Estimated by a model fitted to DFT

surrogate HSE06 run on baddeleyite (ZrO2), F on O's site next to Se on O's site finished: defect-pair binding energy for F_O(0) + Se_O(-1) → F_O–Se_O(-1) = 0.44 eV
estimated HSE06 run on beta-Ga2O3 (C2/m), substitutional Sc on the Ga sublattice beside S substituting for O finished: E_B (neutral) = -0.31 eV
ML-predicted HSE06 run on Si2N2O (Cmc21), Be_Si-N_O complex finished: binding energy (Fermi level at mid-gap) = -1.15 eV
ML-predicted HSE06 run on zinc-blende GaP (F-43m), one Be atom in place of a host Ga atom directly beside the P vacancy finished: energy released by the reaction Be_Ga(-1) + v_P(-1) → Be_Ga–v_P(-2) = -0.27 eV
ML-predicted HSE06 run on antiferrodistortive SrTiO3, substitutional Na on the Sr sublattice next to an Y atom occupying a Ti site finished: energy released by the reaction Na_Sr(-1) + Y_Ti(-1) + h⁺ → Na_Sr–Y_Ti(-1) = 0.13 eV
ML-predicted HSE06 run on rutile SnO2, single In atom replacing Sn and one Li atom in an interstitial position on neighbouring sites finished: energy lowering upon pairing, In_Sn(-1) + Li_i(+1) → In_Sn–Li_i(0) = 0.58 eV
ML-HSE06 run on alpha-Al2O3 (R-3c), B on Al's site next to Cl on O's site finished: energy released by the reaction B_Al(-2) + Cl_O(-1) → B_Al–Cl_O(-3) = 2.48 eV
ML-estimated HSE06 run on cubic CdTe, N_Te substitutional defect paired with C at a site normally held by Te at nearest-neighbour distance finished: binding energy (attraction positive) for C_Te(0) + N_Te(-1) → C_Te–N_Te(-1) = 0.14 eV
ML-HSE06 run on 4H-SiC (P63mc), nearest-neighbor pair of an extra, interstitial C atom and a Ca atom occupying a Si site finished: binding energy with the Fermi level at the valence band's top = 1.85 eV
ML-HSE06 run on α-quartz SiO2, As_O-F_i pair finished: energy lowering upon pairing, As_O(+1) + F_i(+1) → As_O–F_i(+2) = 4.08 eV
ML-HSE06 run on hexagonal La2O3, Ti substituting for La next to Y in place of one La atom finished: binding energy in the neutral charge state = 0.1 eV
surrogate HSE06 run on hexagonal GeO2, In on the Ge sublattice paired with the C interstitial at nearest-neighbour distance finished: binding energy associated with In_Ge(-1) + C_i(+1) → In_Ge–C_i(0) = 1.3 eV
ML-estimated HSE06 run on diamond-cubic Ge (Fd-3m), O interstitial beside a Li interstitial finished: binding energy for E_F pinned at the conduction band's bottom = 0.38 eV
ML-HSE06 run on litharge-type SnO, Sr occupying one Sn site as a nearest neighbour of K on the Sn sublattice finished: binding energy with the Fermi level at the conduction band's bottom = 0.01 eV
ML-estimated HSE06 run on zinc-blende GaAs, one Cr atom in an interstitial position adjacent to Si on the As sublattice finished: energy lowering upon pairing, Si_As(-1) + Cr_i(+2) → Si_As–Cr_i(+1) = 0.94 eV
surrogate HSE06 run on rhombohedral LaAlO3 (R-3c), complex of the Ta-on-Al substitution and a single Sr atom replacing La at nearest-neighbour separation finished: binding energy for Sr_La(-1) + Ta_Al(+1) → Sr_La–Ta_Al(0) = 0.27 eV